ML estimates for possibly hypothetical materials (not simulated directly).

According to ML-HSE06 hybrid DFT, ZrIrPdGa (F-43m, cubic) has a predicted VBM–CBM gap of 0.0 eV.

According to ML-HSE06 hybrid DFT, NbBiMo2S6 (Pmma) has a predicted VBM–CBM gap of 1.0 eV.